Surrogate-model predictions

| formula | space group | system | method | result |
|---|---|---|---|---|
| wurtzite AlN | - | substitutional Ga on the Al sublattice next to Nb on the Al site | estimated HSE06 | charge-conserving binding energy for Ga_Al(0) + Nb_Al(0) → Ga_Al–Nb_Al(0) 0.03 eV |
| β-Ga2O3 | C2/m | substitutional Be on the Ga site next to K substituting for Ga | ML-HSE06 | energy gain upon Be_Ga(-1) + K_Ga(-2) → Be_Ga–K_Ga(-3) -0.26 eV |